Estimated by a model fitted to DFT

We ran ML-hybrid DFT (HSE06) on a Fe_Si-B_Si pair in alpha-quartz silicon(IV) oxide in P3₂21, No. 154 and found that its pairing energy for B_Si⁰ + Fe_Si¹⁺ -> (B_Si–Fe_Si)¹⁺ (positive if bound) is 0.73 eV.

We ran ML-hybrid DFT (HSE06) on a Beᵢ-Cu_Zr pair in monoclinic zirconium(IV) oxide (remark: shallow levels aren't counted) and found that its ε(0/1-) − E_v is 2.41 eV.

We ran estimated DFT (r2SCAN) on P migration by the vacancy mechanism in Y2O3 in Ia-3 (bixbyite, on Y's site, paired with a vacancy of Y, charge -1) and found that its migration barrier is 3.02 eV.

When a Cuᵢ-Pd_Ge pair in germanium is calculated with ML-estimated hybrid DFT (HSE06), the pairing energy for neutral defects (positive if bound) is 1.02 eV.

When a Nᵢ-Hf_La pair in hexagonal lanthanum sesquioxide is calculated with ML-hybrid DFT (HSE06), the pairing energy for Hf_La¹⁻ + Nᵢ¹⁻ -> (Hf_La–Nᵢ)²⁻ (positive if bound) is 0.62 eV.

We ran ML-predicted hybrid DFT (HSE06) on Ge on Al's site next to interstitial Cl in alpha-Al2O3 in R-3c (remark: shallow levels aren't counted) and found that its ε(1+/0) − E_v is 3.84 eV.

We ran surrogate DFT (r2SCAN) on Agᵢ migration in bixbyite diindium trioxide (doubly positive) and found that its migration barrier is 0.77 eV.

We ran ML-estimated hybrid DFT (HSE06) on a Fᵢ-W_Ca pair in calcium difluoride in Fm3̄m, No. 225 and found that its pairing energy for E_F = E_v + E_g/2 (positive if bound) is 1.33 eV.